Na2IrCuAl4Ge2 in I4/mmm was studied in ML-r2SCAN, quasi-harmonic to first order, where its mean linear thermal expansion at 300 K by r2SCAN equals 17.9 10⁻⁶/K.
SrCaRh2In4 in Amm2 was studied in ML-r²SCAN, where its mean linear thermal expansion at 300 K equals 14.8 ppm/K.
K2S3O6 in Pnma was studied in ML-r2SCAN, quasi-harmonic to first order, where its mean linear thermal expansion at 300 K by r2SCAN equals 31.3 10⁻⁶/K.
Within ML-r²SCAN, Hf3N4 in I-43d is found to have a mean linear thermal expansion at 300 K of 9.4 ppm/K.
Within ML-r2SCAN, quasi-harmonic to first order, ScPdAgAl in F-43m is found to have a mean linear thermal expansion at 300 K by r2SCAN of 15.4 10⁻⁶/K.
Within ML-r2SCAN, quasi-harmonic to first order, Sr3Zn2Si4 in C2/m is found to have a mean linear thermal expansion at 300 K by r2SCAN of 13.3 10⁻⁶/K.
Ta3Ti3C in I4_1/amd was studied in ML-r2SCAN, quasi-harmonic to first order, where its mean linear thermal expansion at 300 K by r2SCAN equals 5.8 10⁻⁶/K.
Within ML-r2SCAN+rVV10, HgZnSe2 in P3m1 is found to have a mean linear thermal expansion at 300 K of 5.4 ppm/K.
Within ML-r²SCAN, RbNa8Hg4 in Cmmm is found to have a mean linear thermal expansion at 300 K of 37.3 ppm/K.
Within ML-r2SCAN, quasi-harmonic to first order, YIn7 in P4/mmm is found to have a mean linear thermal expansion at 300 K by r2SCAN of 20.6 10⁻⁶/K.
Zr15SbO7N17 in R-3 was studied in ML-r2SCAN, quasi-harmonic to first order, where its mean linear thermal expansion at 300 K by r2SCAN equals 6.9 10⁻⁶/K.
C13H8N3O7Re in P-1 was studied in ML-r2SCAN, quasi-harmonic to first order, where its mean linear thermal expansion at 300 K by r2SCAN equals 20.4 10⁻⁶/K.